Machine-learning estimates:

We ran ML-r²SCAN on a single tantalum impurity atom in Au and found that its solution energy relative to the elemental solute is 0.4 eV.
We ran ML-r²SCAN on a single silicon impurity atom in Nb and found that its solution energy relative to the elemental solute is -1.1 eV.